Estimated by a model fitted to DFT

θ-Al₂O₃ (C2/m), C dopant on an Al site paired with an interstitial C atom
functional: ML-estimated hybrid DFT (HSE06)
remark: shallow levels aren't counted
(1+/2+) thermodynamic transition level above the valence band edge: 1.89 eV

4H-SiC, Na dopant on a Si site paired with a Sc dopant on a Si site
functional: estimated hybrid DFT (HSE06)
remark: shallow levels aren't counted
(0/1+) thermodynamic transition level above the valence band edge: 0.2 eV